Neural-network predictions for known or invented materials (not simulated directly).

Within ML-DFT (r2SCAN), tetragonal TaGeAl (No. 129) is found to have a formation energy of -0.20 eV per atom. orthorhombic Na2Rh3Se4 (No. 69) was studied in ML-DFT (r2SCAN), where its formation energy equals -0.63 eV per atom.